Within ML-r2SCAN+rVV10, a-(In2O3)0.653(ZnO)0.281(SnO2)0.066 (remark: a learned potential made the glass) is found to have a material density of 6.74 g cm⁻³.
a-Si0.68P0.22Al0.07Y0.03O1.14N0.614 was studied in ML-r2SCAN+rVV10 (remark: a learned potential made the glass), where its material density equals 2.74 g cm⁻³.
Within ML-r2SCAN+rVV10, a-As4Te53S43 (remark: a learned potential made the glass) is found to have a material density of 4.47 g cm⁻³.
a-(In2O3)0.351(WO3)0.649 was studied in ML-r2SCAN+rVV10 (remark: a learned potential made the glass), where its material density equals 6.51 g cm⁻³.
a-Ge14As49Te37 was studied in ML-r2SCAN+rVV10 (remark: a learned potential made the glass), where its material density equals 5.17 g cm⁻³.
amorphous 57MgO·39.4SiO2·3.6La2O3 was studied in ML-r2SCAN+rVV10 (remark: a learned potential made the glass), where its material density equals 3.20 g cm⁻³.
amorphous 79SiO2·21SrO was studied in ML-r2SCAN+rVV10 (remark: a learned potential made the glass), where its material density equals 2.80 g cm⁻³.
Within ML-r2SCAN+rVV10, amorphous Hf79Y21 oxynitride with 35% N (remark: a learned potential made the glass) is found to have a material density of 8.90 g cm⁻³.
Within ML-r2SCAN+rVV10, amorphous Hf55Zn30Al12Sc3 oxide (remark: a learned potential made the glass) is found to have a material density of 7.81 g cm⁻³.
a-Al0.84Hf0.16O1.11N0.313 was studied in ML-r2SCAN+rVV10 (remark: a learned potential made the glass), where its material density equals 4.51 g cm⁻³.
Within ML-r2SCAN+rVV10, amorphous 50.3TiO2·38SiO2·11.7Ga2O3 (remark: a learned potential made the glass) is found to have a material density of 3.37 g cm⁻³.
Within ML-r2SCAN+rVV10, amorphous 78SiO2·13Al2O3·9CaO (remark: a learned potential made the glass) is found to have a material density of 2.41 g cm⁻³.
Co58Fe32Y10 metallic glass was studied in ML-DFT (r2SCAN) (remark: a learned potential made the glass), where its material density equals 7.69 g cm⁻³.
a-(In2O3)0.25(SnO2)0.5(ZnO)0.25 was studied in ML-r2SCAN+rVV10 (remark: a learned potential made the glass), where its material density equals 6.60 g cm⁻³.
Within ML-r2SCAN+rVV10, a-Si0.78Mg0.22O1.295N0.324 (remark: a learned potential made the glass) is found to have a material density of 2.62 g cm⁻³.
a-Si0.78Ca0.15Zr0.07O0.473N0.918 was studied in ML-r2SCAN+rVV10 (remark: a learned potential made the glass), where its material density equals 3.11 g cm⁻³.
amorphous 33.6In2O3·36.5SiO2·12.4Al2O3·17.5WO3 was studied in ML-r2SCAN+rVV10 (remark: a learned potential made the glass), where its material density equals 5.21 g cm⁻³.
amorphous 57SiO2·33ZrO2·10BaO was studied in ML-r2SCAN+rVV10 (remark: a learned potential made the glass), where its material density equals 3.61 g cm⁻³.
amorphous Si61Ba39 oxynitride with 10% N was studied in ML-r2SCAN+rVV10 (remark: a learned potential made the glass), where its material density equals 3.92 g cm⁻³.
Within ML-DFT (r2SCAN), Al83Fe17 metallic glass (remark: a learned potential made the glass) is found to have a material density of 3.69 g cm⁻³.
Within ML-DFT (r2SCAN), Fe45Nb30Ga13B12 metallic glass (remark: a learned potential made the glass) is found to have a material density of 7.82 g cm⁻³.
Within ML-r2SCAN+rVV10, amorphous 84.4SiO2·10.4B2O3·5.2P2O5 (remark: a learned potential made the glass) is found to have a material density of 2.17 g cm⁻³.
a-Ag6P24Te57Se13 was studied in ML-r2SCAN+rVV10 (remark: a learned potential made the glass), where its material density equals 5.28 g cm⁻³.
Within ML-r2SCAN+rVV10, amorphous Ge15Te78S7 (remark: a learned potential made the glass) is found to have a material density of 5.33 g cm⁻³.